Surrogate-model predictions

Rb2O (110)/GaPO4 (10-12) stack by ML-r2SCAN+rVV10 -> work of separation 1.03 J/m^2
MgAu (111)/Co2FeAl (110) stack by ML-r2SCAN+rVV10 -> work of separation 2.62 J/m^2